Surrogate-model predictions

1. c-BN(100)/cubic GeTe(100) interface: estimated r2SCAN+rVV10 work of interfacial separation 0.55 J m-2
2. orthorhombic Cu2SnTe3(010)/rutile IrO2(100) interface: estimated r2SCAN+rVV10 work of interfacial separation 1.35 J m-2
3. fcc Pt(100)/spinel Mg2GeO4(110) interface: estimated r2SCAN+rVV10 (remark: this method failed a lab check: work of separation) work of interfacial separation 1.9 J m-2
4. bcc W(111)/C15 ZrW2(100) interface: estimated r2SCAN+rVV10 work of interfacial separation 5.97 J m-2